A fitted model's guesses for known or invented materials (not simulated directly)

We ran ML-r²SCAN on trigonal Ti3Al3Cu2Pd2 (P-3m1, trigonal) and found that its plasma energy is 2.5 eV.
We ran ML-r2SCAN+rVV10 on Na2IrBr6 (P-31m) and found that its plasma energy is 1.0 eV.
When monoclinic Cu6Zn2Si (Cm, monoclinic) is calculated with ML-r²SCAN, the plasma energy is 6.8 eV.
We ran ML-r²SCAN on ScIn7 (P4/mmm) and found that its plasma energy is 5.9 eV.
We ran ML-r²SCAN on tetragonal CaTi4Rh5 (P4/mmm, tetragonal) and found that its plasma energy is 3.5 eV.
When orthorhombic Ta3MoS8 (Pma2, orthorhombic) is calculated with ML-r2SCAN+rVV10, the plasma energy is 1.8 eV.
We ran ML-r²SCAN on orthorhombic Y4AgN2 (Cmcm, orthorhombic) and found that its plasma energy is 2.4 eV.
We ran ML-r²SCAN on monoclinic PdAg2Au8 (C2/m, monoclinic) and found that its plasma energy is 7.2 eV.
When orthorhombic La13Th13Co6 (Pnna, orthorhombic) is calculated with ML-r²SCAN, the plasma energy is 1.9 eV.
When La4Mn7Ga9CoNi7 (P1) is calculated with ML-r²SCAN, the plasma energy is 2.0 eV.
When Pd4Cu3Zn (P4/mmm) is calculated with ML-r²SCAN, the plasma energy is 5.7 eV.
We ran ML-r²SCAN on TbCrC4 (Pbam) and found that its plasma energy is 1.7 eV.
When tetragonal Bi2SbSe (P4mm, tetragonal) is calculated with ML-r2SCAN+rVV10, the plasma energy is 5.9 eV.
We ran ML-r²SCAN on tetragonal ScNi4Au (P4/mmm, tetragonal) and found that its plasma energy is 3.9 eV.
We ran ML-r²SCAN on triclinic Y2Zr7N10 (P-1, triclinic) and found that its ħω_p (r²SCAN) is 4.4 eV.
We ran ML-r²SCAN on tetragonal EuNiGe3 (I4mm, tetragonal) and found that its plasma energy is 3.6 eV.
We ran ML-r2SCAN+rVV10, from the Fermi surface on trigonal Cu2PdTe6 (P-31m, trigonal) and found that its average plasma frequency ωp is 5.6 eV.
We ran ML-r²SCAN on MnPt8Zn2 (C2/m) and found that its plasma energy is 2.8 eV.
When tetragonal MnIrZn2 (I4/mmm, tetragonal) is calculated with ML-r²SCAN, the plasma energy is 5.3 eV.
When tetragonal Mg4HfAu5 (P4/mmm, tetragonal) is calculated with ML-r²SCAN, the plasma energy is 6.6 eV.
When cubic ZrNi2Zn20 (Fd-3m, cubic) is calculated with ML-r²SCAN, the plasma energy is 3.5 eV.
We ran ML-r2SCAN+rVV10 on monoclinic Ta2MoEu6 (Cm, monoclinic) and found that its plasma energy is 1.4 eV.
We ran ML-r²SCAN on rhombohedral Ba2Sr4Pd3Rh3 (R-3m, rhombohedral) and found that its plasma energy is 2.3 eV.
When monoclinic Sc5TlInTe6 (Cm, monoclinic) is calculated with ML-r2SCAN+rVV10, the plasma energy is 1.9 eV.
When monoclinic Hf4MnFe3 (C2, monoclinic) is calculated with ML-r²SCAN, the plasma energy is 2.5 eV.
We ran ML-r²SCAN on La3Cu4Al2 (C2/m) and found that its plasma energy is 3.2 eV.
We ran ML-r²SCAN on tetragonal ScCoAlGa2 (I-4m2, tetragonal) and found that its plasma energy is 3.5 eV.
We ran ML-r²SCAN on monoclinic Sc4RhIr (C2/c, monoclinic) and found that its plasma energy is 2.1 eV.
We ran ML-r2SCAN+rVV10 on orthorhombic Ba2CaGe (Cmcm, orthorhombic) and found that its plasma energy is 1.0 eV.
We ran ML-r²SCAN on tetragonal Ca2La5In4Ag3 (P4/mmm, tetragonal) and found that its plasma energy is 2.5 eV.
When tetragonal YZr5Sc6In3Ag (I4/mmm, tetragonal) is calculated with ML-r²SCAN, the plasma energy is 2.3 eV.
When monoclinic Co3Ni5 (P2/m, monoclinic) is calculated with ML-r²SCAN, the plasma energy is 6.5 eV.